Neural-network predictions for possibly hypothetical materials (not calculations):

ML-HSE gives Si on N's site in NH4SCN (P21/c) (remark: further charges may be stable) a transition level ε(0/+) measured from the VBM of 1.86 eV.
ML-r²SCAN with HSE06 band edges predicts that Sr at the Cs position in Cs3Hg2SnBi (#5) (remark: further charges may be stable) has a transition level ε(0/+) measured from the VBM of 0.89 eV.
ML-DD-RSH-CAM predicts that F on O's site in Ba4Ta2O9 (P63/m) (remark: further charges may be stable) has a transition level ε(0/+) measured from the VBM of 5.96 eV.
ML-r²SCAN+rVV10 with HSE06 band edges predicts that a native Se interstitial in Co3CaSe4 (#23) (remark: further charges may be stable) has a transition level ε(0/+) measured from the VBM of 0.41 eV.
ML-HSE gives a S-on-Ca antisite defect in Ca5Cu4S7 (#164) (remark: further charges may be stable) a transition level ε(0/+) measured from the VBM of 0.18 eV.
ML-HSE predicts that In at the Cd position in Cu2CdGeTe2Se2 (#42) (remark: further charges may be stable) has a transition level ε(0/+) measured from the VBM of 0.63 eV.
ML-r²SCAN with HSE06 band edges gives a native O interstitial in MgMoO3(SeO3) (#14) (remark: further charges may be stable) a transition level ε(0/+) measured from the VBM of 1.33 eV.
ML-r²SCAN+rVV10 with HSE06 band edges gives N at the Ge position in ordered GeTe0.875Se0.125 (#160) (remark: further charges may be stable) a transition level ε(0/+) measured from the VBM of 0.01 eV.
ML-r²SCAN with HSE06 band edges predicts that P at the Si position in Mg3Al2Si3O12 (#230) (remark: further charges may be stable) has a transition level ε(0/+) measured from the VBM of 5.90 eV.
ML-r²SCAN with HSE06 band edges gives Si on Ag's site in Ag2MnGeS4 (P212121) (remark: further charges may be stable) a transition level ε(0/+) measured from the VBM of 1.71 eV.
ML-HSE predicts that Fe at the Li position in Li2W2O7 (#2) (remark: further charges may be stable) has a transition level ε(0/+) measured from the VBM of 4.37 eV.
ML-r²SCAN with HSE06 band edges gives a native Ta interstitial in Ta2O5 (#19) (remark: further charges may be stable) a transition level ε(0/+) measured from the VBM of 4.16 eV.
ML-DD-RSH-CAM predicts that an interstitial H atom in RbBSe3 (#14) (remark: further charges may be stable) has a transition level ε(0/+) measured from the VBM of 1.21 eV.
ML-r²SCAN+rVV10 with HSE06 band edges predicts that Ho at the Sn position in HfSnS3 (#62) (remark: further charges may be stable; 4f levels left out) has a transition level ε(0/+) measured from the VBM of 1.64 eV.
ML-DD-RSH-CAM gives an O vacancy defect in Y3O4I (#63) (remark: further charges may be stable) a transition level ε(0/+) measured from the VBM of 4.45 eV.
ML-r²SCAN+rVV10 with HSE06 band edges gives Pr on Hg's site in HgZn3Te4 (I-42m) (remark: further charges may be stable; 4f levels left out) a transition level ε(0/+) measured from the VBM of 1.52 eV.
ML-r²SCAN+rVV10 with HSE06 band edges predicts that a native Ta interstitial in CsTaWN4 (#157) (remark: further charges may be stable) has a transition level ε(0/+) measured from the VBM of 2.52 eV.
ML-HSE predicts that Al at the Li position in Li2MgBr4 (#65) (remark: further charges may be stable) has a transition level ε(0/+) measured from the VBM of 3.75 eV.
ML-r²SCAN with HSE06 band edges predicts that F at the Se position in Mg6SeS5 (#12) (remark: further charges may be stable) has a transition level ε(0/+) measured from the VBM of 3.44 eV.
ML-HSE predicts that W at the Sb position in Ca2Sb2O7 (#74) (remark: further charges may be stable) has a transition level ε(0/+) measured from the VBM of 3.17 eV.
ML-r²SCAN with HSE06 band edges predicts that S on O's site in CaH2P2O7 (C2/c) (remark: further charges may be stable) has a transition level ε(0/+) measured from the VBM of 1.45 eV.
ML-r²SCAN with HSE06 band edges predicts that a Cd-on-Ag antisite defect in AgCd2AlS4 (#121) (remark: further charges may be stable) has a transition level ε(0/+) measured from the VBM of 2.46 eV.
ML-HSE gives W at the Ta position in Y3TaO6 (#2) (remark: further charges may be stable) a transition level ε(0/+) measured from the VBM of 0.89 eV.
ML-HSE gives Se at the As position in ordered AlAs0.5P0.5 (#160) (remark: further charges may be stable) a transition level ε(0/+) measured from the VBM of 2.03 eV.